Estimates for ideal, clean interfaces

At the surrogate r2SCAN+rVV10 level, rhombohedral Ni₃Se₂(112̄0)/cubic PbS(100) (remark: this method failed a lab check: work of separation) shows an ideal work of separation of 1.77 J m-2. According to surrogate r2SCAN+rVV10, cubic CeO₂(111)/orthorhombic AlTaO₄(010) has an ideal work of separation of 1.13 J m-2. At the surrogate r2SCAN+rVV10 level, the interface between Sr(111) and V-ended V₃Si(111) (remark: this method has passed no lab check, and failed one on pairs that react) shows an ideal work of separation of 1.66 J m-2. According to surrogate r2SCAN+rVV10, tetragonal Pd₄Se(100)/trigonal AgScSe₂(101̄2) (remark: this method failed a lab check: work of separation) has an ideal work of separation of 1.8 J m-2. According to surrogate r2SCAN+rVV10, cubic CoAl(100)/cubic Co₂MnSi(211) has an ideal work of separation of 4.81 J m-2. At the surrogate r2SCAN+rVV10 level, CuAu(101) on PtSi(210) (MnP structure) (remark: this method has passed no lab check, and failed one on pairs that react) shows an ideal work of separation of 2.36 J m-2. According to surrogate r2SCAN+rVV10, Cmcm YGe(001) on Pnma SrZrO3(001) (remark: this method failed a lab check: work of separation) has an ideal work of separation of 1.41 J m-2. According to surrogate r2SCAN+rVV10, tetragonal La₂BiO₂(101)/trigonal SnS₂(0001) (remark: this method failed a lab check: work of separation) has an ideal work of separation of 0.97 J m-2. According to surrogate r2SCAN+rVV10, I4/mmm SrGa4(103) on Fd-3m MgCu2(111) has an ideal work of separation of 2.17 J m-2. According to surrogate r2SCAN+rVV10, orthorhombic YSi(111)/TiSi₂(001) [Cmcm] has an ideal work of separation of 2.18 J m-2. According to surrogate r2SCAN+rVV10, cubic MgPd(110)/hexagonal CdSe(101̄0) (remark: this method failed a lab check: work of separation) has an ideal work of separation of 1.18 J m-2. At the surrogate r2SCAN+rVV10 level, P4/mmm CoPt(100) on Cmcm ScSi(001) shows an ideal work of separation of 4.11 J m-2.